Output of a DFT surrogate for known or invented materials (not calculations):

ML-r2SCAN predicts that praseodymium cobaltite (Pnma) has an E_form of -2.48 eV atom⁻¹.